Surrogate-model predictions

Compound & Functional & Remark & Work of separation [J/m²] \\
\hline
tetragonal InBi(001)/rhombohedral CuGaO₂(011̄2) & surrogate r2SCAN+rVV10 & this method failed a lab check: work of separation & 0.5 \\
Pm-3m YPd3(111) on R-3c TeO3(0001) & surrogate r2SCAN+rVV10 & this method failed a lab check: work of separation & 3.8 \\
Pd(001) on Zr-terminated Zr₂SnC(0001) (211 MAX structure) & surrogate r2SCAN+rVV10 & this method has passed no lab check, and failed one on pairs that react & 5.4 \\
Fm-3m LaTe(100) on P42/mnm IrO2(100) & surrogate r2SCAN+rVV10 & - & 3.1 \\
Pm-3m Pd3Sn(100) on Im-3m W(100) & surrogate r2SCAN+rVV10 & - & 4.7 \\
hexagonal Hf₂S(0001)/hexagonal ZnO(0001)A & surrogate r2SCAN+rVV10 & this method failed a lab check: work of separation & 3.9 \\
hexagonal CoSn(202̄1)/trigonal SrZn₂As₂(101̄1) & surrogate r2SCAN+rVV10 & this method failed a lab check: work of separation & 1.1 \\
tetragonal Ba₃In₂O₆(001)/cubic ZnSe(110) & surrogate r2SCAN+rVV10 & - & 0.5 \\
cubic Al(100)/orthorhombic Sr₃SiO(010) & surrogate r2SCAN+rVV10 & this method failed a lab check: work of separation & 1.2 \\
hexagonal Mg(0001)/trigonal Rb₂PtC₂(101̄0) & surrogate r2SCAN+rVV10 & this method failed a lab check: work of separation & 0.2 \\
monoclinic Ni₅Ge₃(100)/trigonal SrMg₂Bi₂(101̄1) & surrogate r2SCAN+rVV10 & this method failed a lab check: work of separation & 1.5 \\
tetragonal Sr₄P₂O(001)/monoclinic TiS₃(001) & surrogate r2SCAN+rVV10 & - & 0.7 \\
I4/mmm TaNi2(001) on P63/mcm Ti5Si3(10-10) & surrogate r2SCAN+rVV10 & - & 4.7 \\
rhombohedral BaSiF₆(112̄0)/rhombohedral RbLuSe₂(101̄4) & surrogate r2SCAN+rVV10 & - & 0.3 \\
cubic SrTl(110)/hexagonal Hf(0001) & surrogate r2SCAN+rVV10 & - & 2.3 \\
trigonal PbSb₂O₆(101̄1)/tetragonal BaMoO₄(101) & surrogate r2SCAN+rVV10 & - & 0.8 \\